A fitted model's guesses.

When V7GeAs2 [I4/mmm] is calculated with ML-r2SCAN, the energy of cohesion is 4.70 eV per atom. We ran ML-r2SCAN on rhodium hydride (Rh2H) [P-3m1] and found that its energy of cohesion is 4.37 eV per atom. We ran ML-r2SCAN on hafnium cobalt antimonide (Hf3Co4Sb4) [Pm] and found that its energy of cohesion is 4.69 eV per atom. We ran ML-r2SCAN on niobium nickel germanide (Nb2NiGe4) [Amm2] and found that its energy of cohesion is 5.03 eV per atom. When Al2Mg2NaSbSe4 [C2/m] is calculated with ML-r2SCAN+rVV10, the energy of cohesion is 3.64 eV per atom. We ran ML-r2SCAN+rVV10 on manganese gallium tin sulfide (MnGaSn2S5) [I4] and found that its energy of cohesion is 3.83 eV per atom. We ran ML-r2SCAN on CaLaMg2Au4 [P4/mmm] and found that its energy of cohesion is 3.61 eV per atom. When Cu2SeBi6 [R-3m] is calculated with ML-r2SCAN+rVV10, the energy of cohesion is 2.87 eV per atom. When K2MoGe [Cmcm] is calculated with ML-r2SCAN, the energy of cohesion is 2.74 eV per atom. We ran ML-r2SCAN on strontium germanide (SrGe12) [I4/mmm] and found that its energy of cohesion is 3.71 eV per atom. We ran ML-r2SCAN on manganese palladium gallium germanide (Mn2Pd4GaGe) [R-3m] and found that its energy of cohesion is 4.21 eV per atom. When BMnTeO6 [P42nm] is calculated with ML-r2SCAN, the energy of cohesion is 4.91 eV per atom. When Ga3Er8P3S [R-3m] is calculated with ML-r2SCAN, the energy of cohesion is 5.04 eV per atom. When InV4Si2P [P-6m2] is calculated with ML-r2SCAN, the energy of cohesion is 4.68 eV per atom. We ran ML-r2SCAN on barium manganese cobalt nitride (Ba2MnCoN) [P4/mmm] and found that its energy of cohesion is 3.72 eV per atom. We ran ML-r2SCAN on Y4Ti4Mn32Cu7 [P-62c] and found that its energy of cohesion is 3.61 eV per atom. We ran ML-r2SCAN on Ga4P12As15Te [I-43m] and found that its energy of cohesion is 3.14 eV per atom. When the Zr-Fe-Ni compound Zr2FeNi [Amm2] is calculated with ML-r2SCAN, the energy of cohesion is 5.38 eV per atom. We ran ML-r2SCAN on Mg2BiGa [R-3m] and found that its energy of cohesion is 2.25 eV per atom. When C6H6ZnN8O4 [C2/c] is calculated with ML-r2SCAN+rVV10, the energy of cohesion is 4.80 eV per atom. We ran ML-r2SCAN+rVV10 on ordered YSb0.75P0.25 [C2] and found that its energy of cohesion is 5.14 eV per atom. When LuP5O14 [C2/c] is calculated with ML-r2SCAN, the energy of cohesion is 5.61 eV per atom. When Ru16MnV2Ti5Si8 [I4/mmm] is calculated with ML-r2SCAN, the energy of cohesion is 6.25 eV per atom. When Hf6Ag2GeP2Pt2 [R3m] is calculated with ML-r2SCAN, the energy of cohesion is 5.93 eV per atom. When AuTh3AsSe [Imm2] is calculated with ML-r2SCAN+rVV10, the energy of cohesion is 6.11 eV per atom. When the Y-In-Fe-Mo compound Y24In4FeMo3 [Pm-3m] is calculated with ML-r2SCAN, the energy of cohesion is 4.18 eV per atom. We ran ML-r2SCAN on Ca2Pd2In [Cmmm] and found that its energy of cohesion is 3.66 eV per atom. We ran ML-r2SCAN+rVV10 on Fr4Cu8I3Cl9 [I4mm] and found that its energy of cohesion is 3.26 eV per atom. When the La-Ru-Ir-Mn compound La8RuIr2Mn [P2/m] is calculated with ML-r2SCAN, the energy of cohesion is 5.03 eV per atom. When ordered BaTe0.75Se0.25 [Cmmm] is calculated with ML-r2SCAN+rVV10, the energy of cohesion is 4.55 eV per atom. We ran ML-r2SCAN on Tc5Si2Sn [I4/mcm] and found that its energy of cohesion is 5.69 eV per atom. When sodium zinc tin antimonide (Na2Zn3SnSb4) [Cm] is calculated with ML-r2SCAN, the energy of cohesion is 2.23 eV per atom.